Rough figures, taken from calculations and perturbed at random.

For the 2D heterostructure SnSe/GaSe (remark: this method failed a lab check: barrier for holes), we find the approximate r²SCAN+rVV10 with HSE06 band edges hole barrier from the lower sheet into the upper to be -1.9 eV.
For the migration barrier (in all three dimensions) of migration of the Pd<sub>Co</sub>–V<sub>Co</sub> pair in Co (No. 194, hcp), approximate DFT-r2SCAN yields about 0.9 eV.
Note on O migration by the vacancy mechanism in SiC (P63mc, 4H, on Si's site, paired with a vacancy of Si, charge 0, unpaired electrons: 2) (remark: In r2SCAN the search met a form with two or more host atoms on other elements' sites, 5.6 eV under the path's top; The r2SCAN search in 96 sites also met a path whose top is at only about 6.6 eV; If the spin changes on the way, to 0 unpaired electrons, the barrier in r2SCAN could be as low as 5.44 eV; If the spin changes on the way, to 0 unpaired electrons, the barrier in HSE06 could be as low as 5.82 eV, or lower if opposite spins part; In r2SCAN, in the smaller cell, this record's own spin lies at only 6.23 eV at the highest saddle of the path with 0 unpaired electrons): migration barrier (within the (0 0 1) plane) with approximate DFT-HSE06 is 7.5 eV.
Result for O interstitial migration in Cu, approximate DFT-r2SCAN level, migration barrier (in all three dimensions): about 0.4 eV.
The entry for the (O<sub>N</sub>–H<sub>i</sub>) defect complex in sinoite (Si<sub>2</sub>N<sub>2</sub>O) records the approximate DFT-HSE06 binding energy (positive if they attract) (between neutral defects) as about 4.0 eV.
As for Co Σ3(111) GB + C_i (site 1, 4× cell), the segregation energy per defect with approximate LDA (VASP) comes out at 0.02 eV.
The binding energy (positive if they attract) (S_O(+4) + v_Hf(0) → S_O–v_Hf(+4)) for the (S<sub>O</sub>–V<sub>Hf</sub>) defect complex in monoclinic HfO<sub>2</sub> (No. 14) (remark: the host may rearrange around S_O–v_Hf(+4); S_O–v_Hf can rearrange into a lower defect; the host may rearrange around v_Hf(0)), according to approximate DFT-r2SCAN, is about 8.96 eV.
For the (B<sub>C</sub>–Sn<sub>C</sub>) defect complex in cubic diamond (C), the binding energy (positive if they attract) (Fermi level at the valence band's top) at the approximate DFT-HSE06 level of theory is 3.21 eV.
For reference, the approximate r²SCAN+rVV10 with HSE06 band edges electron barrier for hexagonal WN (0001)/trigonal BaMg<sub>2</sub>Bi<sub>2</sub> (0001) (remark: this method failed a lab check: a barrier's change between two metals on one substrate) is 0.02 eV.
As for Au migration by the vacancy mechanism in TiN (Fm-3m, rock-salt, on Ti's site, paired with a vacancy of Ti), the migration barrier (in all three dimensions) with approximate DFT-r2SCAN comes out at about 4.46 eV.
